Sr2TiO4 (space group Fddd), Cl on O's site
functional: ML-DFT-HSE06
remark: further charges may be stable
(0/+1) level relative to the valence band maximum: 4.1 eV